Estimates for ideal, clean interfaces

formula	method	ideal work of separation (W$_{sep}$) [J/m2]
P63/mmc Tm(10-10) on P4/mbm Hf3Ge2(100)	surrogate r²SCAN+rVV10	2.86
tetragonal BaO$_2$(110)/monoclinic HgCdO$_2$(100)	surrogate r²SCAN+rVV10	0.63